Estimates for ideal, clean interfaces

Pm-3m TbMg(110) on Pm-3m YAg(100) / ML-r2SCAN+rVV10 / separation work 2.04 J m-2
F-43m ZnS(110) on P63/mmc CuScO2(11-22) / ML-r2SCAN+rVV10 / separation work 0.99 J m-2
cubic LaPd3(111)/hexagonal NbN(10-12) interface / ML-r2SCAN+rVV10 / separation work 3.06 J m-2
cubic RuAl(110)/hexagonal Mo2GaC(10-10) interface / ML-r2SCAN+rVV10 / separation work 2.78 J m-2
HfO2(110) (Pca2_1)/cubic BaZrO3(110) interface / ML-r2SCAN+rVV10 / separation work 2.05 J m-2
rhombohedral PdCoO2(01-12)/cubic CoAl(110) interface / ML-r2SCAN+rVV10 / separation work 2.88 J m-2
hexagonal Sc2O2S(0001)/trigonal Nd2O2S(0001) interface / ML-r2SCAN+rVV10 / separation work 0.85 J m-2
P63/mmc Ti(10-10) on P4/nmm BaHBr(001) / ML-r2SCAN+rVV10 (remark: this method failed a lab check: work of separation) / separation work 0.88 J m-2